Estimates, from a fitted model

Columns: ML-estimated energy of formation [eV/atom]; ML-estimated incompressibility [GPa]; ML-estimated average volume per atom [Å³]; ML-estimated highest phonon frequency [cm⁻¹]
Ag5 S3, -0.11, 62, 19.2, 272
Na2 O10 Se3 (C2/c), -1.1, 29, 14.0, 968
Rh2 Ti1, -0.62, 220, 14.4, 273
Li2ErAs2OF13, -2.9, 29, 12.9, 826
Fe3 O8 Sr8, -2.4, 80, 18.0, 456
Cs3 F9 In2, -2.9, 23, 19.3, 533
Ce2 Si1, -0.59, 44, 28, 239
Cl1 S1 Sm1, -2.5, 60, 24, 306
Bi2 Cu1, 0.05, 53, 25, 151
As2 O8 Sr3 (R-3m), -2.6, 80, 13.9, 878
Zn₀.₆₈Mn₀.₃₂Ga₂Se₄, -0.8, 47, 24, 283
Ru1 Sc2, -0.49, 100, 19.4, 268
Mg1 O5 Tm2 Zn1, -3.3, 150, 11.9, 699
Cl3 Cs2 Na1, -2.2, 19, 33, 182
La1 Te5, -0.78, 32, 34, 167
CH₄B(SO₄)₂, -1.3, 20, 10.7, 2871
Cr6 O11 Pd1, -2.1, 200, 10.0, 707
Pd5 Sb1 (F-43m), -0.32, 160, 15.6, 208
Rb2 Te5 (P2₁2₁2₁), -0.56, 14, 40, 168
P6 Sr1, -0.43, 33, 22, 534
Br1 O1 Tb1, -3.3, 48, 20, 493
Ca2 O16 S3 Sn3 Ti1, -2.1, 50, 14.2, 1054
Nb2C, -0.60, 240, 13.9, 642
H5 Rb3 Zn1, -0.30, 13, 21, 1330